Estimated by a model fitted to DFT

formula	theory	remark	work of separation [J/m2]
TiAl(101) on a Cu2O(111) substrate	ML-estimated r2SCAN+rVV10	this method failed a lab check: a work of adhesion's change between two substrates	3.06
hexagonal Hf(10-10) grown on tetragonal RbN3(101)	ML-estimated r2SCAN+rVV10	this method failed a lab check: work of separation	1.72
orthorhombic YSi(010) grown on cubic TiN(100)	ML-estimated r2SCAN+rVV10	-	1.45
bcc Ta(110) grown on hexagonal ScTe(10-10)	ML-estimated r2SCAN+rVV10	-	1.45
hexagonal Zr5Al3C(0001) grown on trigonal GaPO4(0001)	ML-estimated r2SCAN+rVV10	this method failed a lab check: work of separation	3.49
CsCl-type NdZn(100) grown on orthorhombic Rh2O3(010)	ML-estimated r2SCAN+rVV10	this method failed a lab check: work of separation	4.39
fcc Rh(110) grown on orthorhombic FeP2(001)	ML-estimated r2SCAN+rVV10	this method failed a lab check: work of separation	4.19
I4/mmm VNi3(001) on R-3c ScBO3(10-14)	ML-estimated r2SCAN+rVV10	this method failed a lab check: work of separation	1.37